Machine-learning estimates, not calculations

ML-predicted r²SCAN+rVV10 gives BaSb₂O₆(112̄0) on top of BaGeO₃(001) an ideal work of separation (W_sep) of 1.1 J m⁻².
ML-predicted r²SCAN+rVV10 predicts that GaP(110) on top of ZrCoBi(110) has an ideal work of separation (W_sep) of 1.6 J m⁻².